ML estimates for real and hypothetical materials.

Formula & Symmetry & System & Functional & Remark & Transition level ε(0/-) measured from the VBM [eV] \\
\hline
AgGaS2 & Pna21 & N on Ga's site & ML-r2SCAN with HSE06 band edges & further charges may be stable & 1.61 \\
AgLaSSe$_2$Sr & Cmcm & point defect Ga$_\text{S}$ & ML-r2SCAN+rVV10 with HSE06 band edges & further charges may be stable & 1.45 \\
AlO$_5$ScTi & Amm2 & point defect N$_\text{O}$ & ML-HSE06 & further charges may be stable & 1.88 \\
NaSnO(PO4) & C2/c & Mn on Sn's site & ML-DD-RSH-CAM & further charges may be stable & 3.09 \\
Ba3MgTa2O9 & P-3m1 & N on O's site & ML-DD-RSH-CAM & further charges may be stable & 2.83 \\
AgCuZnSnTe4 & I-4 & Cr on Sn's site & ML-r2SCAN+rVV10 with HSE06 band edges & further charges may be stable & 0.35 \\
ordered In$_{0.5}$Ga$_{0.5}$N & Pna2$_1$ & point defect Vac$_\text{In}$ & ML-HSE06 & further charges may be stable & 1.36 \\
Ba$_2$LaO$_6$Ta & P2$_1$/c & point defect Mg$_\text{La}$ & ML-r2SCAN with HSE06 band edges & further charges may be stable & 0.99 \\
AsInSeZn & R3m & point defect Li$_\text{Zn}$ & ML-HSE06 & further charges may be stable & 0.03 \\
InSe & R3m & point defect Br$_\text{Se}$ & ML-HSE06 & further charges may be stable & 1.23 \\
ordered In$_{0.5}$Al$_{0.5}$P & I$\bar{4}$2d & point defect Mg$_\text{In}$ & ML-DD-RSH-CAM & further charges may be stable & 0.06 \\
Al8N7P & F-43m & C on P's site & ML-HSE06 & further charges may be stable & 1.23 \\